Machine-learning estimates, not calculations

{"compound": "SiC", "space_group": "F-43m", "system": "Co_Si-V_Si pair, q = -1, 3C", "method": "ML-estimated r2SCAN", "diffusion barrier [eV]": 4.06}